Output of a DFT surrogate (not simulated directly).

ML-r²SCAN run on Pt3Sb on amorphous Al2O3 (remark: a learned potential made the glass; this method failed a lab check) finished: effective work function of the metal on the dielectric = 4.98 eV
ML-r2SCAN+rVV10 run on TiAl(101)–TiSi₂(111) (C54 type) interface (remark: this method failed a lab check) finished: separation work = 3.15 J m⁻²
ML-r²SCAN run on orthorhombic Co₂MgGeS₄ [Pmn2₁], Co/Mg site exchange, charge: 0 finished: close anti-site pair energy = 0.16 eV
ML-r2SCAN with HSE06 band edges run on cubic ZnTe₂ [Pa-3], V_Zn, in the growth regime where the defect forms most readily (remark: further charges may be stable) finished: defect formation enthalpy with the Fermi energy at midgap = -0.23 eV
an ML model of a dielectric-dependent hybrid + SOC run on β-AlIn0.25Ga0.75O3/β-Al1.5In0.5O3 on β-Al0.5Ga1.5O3(−201) (remark: this method failed a lab check) finished: conduction band offset ΔEc (positive if lower in β-AlIn₀.₂₅Ga₀.₇₅O₃) = 0.35 eV
ML-r2SCAN+rVV10 with HSE06 band edges run on Cu(111)–thortveitite-structured Y₂Si₂O₇(111) interface finished: n-type SBH = 2.55 eV
ML-HSE06 + SOC run on GaSb₀.₅₆₂₅As₀.₄₃₇₅–AlAs heterointerface, coherently strained to (001)-oriented In₀.₈₁₂₅Al₀.₁₈₇₅As (remark: this method failed a lab check) finished: valence band offset ΔEv (positive if lower in AlAs) = 0.77 eV
ML-r2SCAN with HSE06 band edges run on monoclinic BaAl₂Ge₂O₈ [P2₁/c], V_O, in the growth regime where the defect forms most readily (remark: further charges may be stable) finished: defect formation enthalpy with the Fermi energy at midgap = 1.17 eV
ML-r2SCAN+rVV10 run on tetragonal Ag₂MgGeSe₄(001) [I-42m] finished: ionization potential (IP) = 5.28 eV
ML-r2SCAN+rVV10 with HSE06 band edges run on Ba₄Sb₂O(101) covered by Bi₂TeO₅(100) finished: valence band offset ΔEv (positive if lower in Ba₄Sb₂O) = -2.56 eV
ML-r²SCAN run on amorphous Si92Mg8 oxynitride with 8% N (remark: a learned potential made the glass) finished: predicted band gap including tail states = 4.22 eV
ML-r²SCAN run on cubic ScTi₇N₈ [Fm-3m] finished: bulk modulus K = 287 GPa
an ML model of a dielectric-dependent hybrid + SOC run on KNbO₃–SrHfO₃ heterointerface, coherently strained to (001)-oriented SrTiO₃ (remark: this method failed a lab check) finished: valence band offset ΔEv (positive if lower in SrHfO₃) = 0.28 eV
ML-r²SCAN run on rhombohedral HgMo₆Se₂S₆(0001) [R-3] finished: work function Φ = 5.32 eV
ML-r²SCAN run on tetragonal gallium oxide(112) [I4₁/amd], from the bulk band edges finished: ionization potential (IP) = 7.71 eV
ML-r²SCAN run on Ni₃Ga/Al₂O₃ gate stack (remark: a learned potential made the glass) finished: work of adhesion Wad for rigid separation = 1.14 J m⁻²